These calculated values have been blurred a little, so none is exact

Formula; Space group; System; Method; Complex binding energy for (C_O-Sr_Hf)′ formed from C_O^• + Sr_Hf′′ (positive if bound) [eV]
monoclinic HfO2; P21/c; (C_O–Sr_Hf) defect complex; approximate hybrid DFT (HSE06); 0.95